Machine-learning estimates, not calculations

ML-r2SCAN+rVV10 gives cubic ScSb(100) on an orthorhombic OsSb<sub>2</sub>(110) substrate (remark: this method failed a lab check: work of separation) a separation work of 0.84 J m-2. ML-r2SCAN+rVV10 predicts that I4/mmm NbPd3(001) on P-4m2 AlInAs2(100) [zincblende (110)] (remark: this method failed a lab check: work of separation) has a separation work of 2.48 J m-2. ML-r2SCAN+rVV10 gives hexagonal MoC(10-10) on an orthorhombic Te<sub>2</sub>SO<sub>7</sub>(010) substrate (remark: this method failed a lab check: work of separation) a separation work of 0.44 J m-2. ML-r2SCAN+rVV10 predicts that P63/mcm Ta5N6(0001) on P42/nmc HfO2(100) (remark: this method failed a lab check: work of separation) has a separation work of 2.43 J m-2. ML-r2SCAN+rVV10 predicts that Fm-3m Cu(110) on Ia-3 In2O3(110) (remark: this method failed a lab check: work of separation) has a separation work of 2.1 J m-2. ML-r2SCAN+rVV10 gives cubic Co<sub>2</sub>MnSn(100) on a hexagonal AuSn(10-11) substrate a separation work of 2.91 J m-2. ML-r2SCAN+rVV10 gives tetragonal RuO<sub>2</sub>(100) on an orthorhombic Ag<sub>2</sub>GeS<sub>3</sub>(100) substrate (remark: this method failed a lab check: work of separation) a separation work of 0.45 J m-2. ML-r2SCAN+rVV10 predicts that Ni(111) on NaF(001) (rock salt structure) (remark: this method failed a lab check: a work of adhesion's change between two substrates) has an ideal work of separation (W<sub>sep</sub>) of 0.42 J m-2. ML-r2SCAN+rVV10 gives cubic ZnAl<sub>2</sub>S<sub>4</sub>(100) on a cubic RbBr(100) substrate a separation work of 0.27 J m-2. ML-r2SCAN+rVV10 predicts that hexagonal Nb<sub>3</sub>Te<sub>4</sub>(10-10) on a tetragonal W<sub>2</sub>B(101) substrate has a separation work of 2.45 J m-2. ML-r2SCAN+rVV10 predicts that tetragonal Ti<sub>5</sub>Si<sub>4</sub>(001) on a cubic ScAuSn(100) substrate (remark: this method failed a lab check: work of separation) has a separation work of 2.79 J m-2. ML-r2SCAN+rVV10 predicts that cubic AlP(111)A on a rhombohedral TlErS<sub>2</sub>(0001) substrate has a separation work of 0.48 J m-2.